Values estimated by a neural network (not simulated directly)

When HoInGe in Cmcm is calculated with ML-r²SCAN, the interband imaginary permittivity ε″ at 1.25 eV is 29.4.

When Th4Nb2Al3C3 in C2/c is calculated with ML-r²SCAN, the N(EF) is 0.487 per eV per atom.

We ran ML-r²SCAN on PuGa2 in I41/amd and found that its elastic stiffness C12 is 40 GPa.

We ran ML-r²SCAN on intermetallic Zr3Cu5 in P4/mmm and found that its ρ_calc is 7.77 g/cm^3.

When Sn2Sb3O in P4mm is calculated with ML-GGA-PBEsol, the modulus of elasticity is 43.5 GPa.

We ran ML-r²SCAN on BeY8Te4As2O6 in C2/m and found that its vibrational free energy at 1000 K is -339 meV atom⁻¹.

We ran ML-r²SCAN on the (113) surface of lead magnesium oxide (Pb11Mg18O40) in C2/m and found that its scalar surface stress ½ Tr f (positive if tensile) is 1.43 N/m.

We ran ML-r2SCAN+rVV10 shifted to the HSE06 gap on C18H13BrTe in Cm and found that its Abbe number is 12.5.

We ran ML-r²SCAN on ZnCaPF in P4/nmm and found that its electron effective mass along c is 2.39 m₀.

When ordered Si2B3I0.75Cl0.25O8 in Cm is calculated with ML-r²SCAN, the modulus of hydrostatic compression is 29 GPa.

When niobium vanadium sulfide (Nb2VS4) in Cm is calculated with ML-r²SCAN, the phonon band center is 259 1/cm.

We ran ML-r²SCAN on yttrium germanide (YGe) in P6_3/mmc and found that its elastic stiffness C44 is 55.8 GPa.

We ran ML-r2SCAN+rVV10 on potassium lanthanum actinium selenide (K3La2AcSe6) in P2 and found that its energy offset between the first and second valence bands is 0.001 eV.

When calcium aluminum antimonide (Ca6AlSb2) in Cmce is calculated with ML-r2SCAN+rVV10, the V/N is 32.0 Å^3/atom.

We ran ML-r2SCAN shifted to the HSE06 gap on Ca2YLaAs2O2 in P4mm and found that its estimated excess of the optical onset over the energy gap is 0.163 eV.

We ran ML-r2SCAN+rVV10 on P14H10S5 in P-1 and found that its estimated minimum vertical gap between the valence and conduction bands is 2.69 eV.